Estimated by a model fitted to DFT

hexagonal Zn(0001) on rhombohedral RbErO2(0001)
functional: estimated r2SCAN+rVV10
remark: this method failed a lab check: work of separation
interfacial work of separation: 0.34 J/m²

Fm-3m SnF3(100) on Pnma YCuS2(100)
functional: estimated r2SCAN+rVV10
interfacial work of separation: 0.77 J/m²

trigonal Ta2C(0001) on hexagonal MoC(11-20)
functional: estimated r2SCAN+rVV10
interfacial work of separation: 5.32 J/m²

Pm-3m ScRh3(100) on Cmcm CaAg(001)
functional: estimated r2SCAN+rVV10
interfacial work of separation: 3.05 J/m²